Estimates, from a fitted model

ML-estimated lattice constant c [Å]:
R-3m Ir₁₇Ti₂ 5.73
P63/mmc BaCdSn 9.70
I4/mmm Ag₂GdIn₂ 10.29
P4/nmm CeO₀.₁F₀.₉BiS₂ 14.69
P42/mnm TiNbGaSe6 8.36
P-3m1 Mn2CCl2 11.65
I4/mmm Tl(AgSe)₂ 13.63
P-3m1 SnGeSb₂Se₅ 18.91
P6₃/mmc Li₂Ni₃O₄ 7.65
P4/mmm Gd₂RuIn₈ 11.46
P4/nmm Sr₂AlO₃FeP 13.65
P-3m1 LuP₂AuO 9.72
P4/mbm AuSr₂VC₃ 8.24
I4/mcm BaGd₂NiSe₅ 10.90
P63/m Na2Mn3As2CO11 7.88
R-3c Cd₀.₅₇Mg₀.₄₃CO₃ 17.64
I4/mcm Fe1.22Co0.78B 4.854
P4/mbm Ho2Ni1.78In0.98Ga0.02 3.759
P6/mmm W₀.₇₉₆₈Ti₀.₀₃₃₂Zr₀.₀₃₅B₂ 6.69
I4/mmm KLiO 7.58
R-3m YbKO₂ 18.41
P-62m YSnPd 4.137
P4/mbm Tb₂₆Sb₉Pd₈ 4.836
I4/mmm Sr₂Ta₀.₄₆Co₀.₅₄O₄ 16.05